Q: What does an ML model of the study of a defect (r²SCAN, against HSE06's band edges, with one trapped carrier's self-interaction removed) give for antimony-site tin (Sn_{Sb}) in Al8SbAs7 (F-43m) (remark: further charges may be stable)?
A: The defect's formation energy in mid-gap, under the growth that favours it is 0.78 eV.

Task: estimate the ML model of the study of a defect (r²SCAN+rVV10, against HSE06's band edges) result for O on As's site in In3AsP2 (Cc) (remark: further charges may be stable).
Answer: defect's formation energy in mid-gap, under the growth that favours it 1.49 eV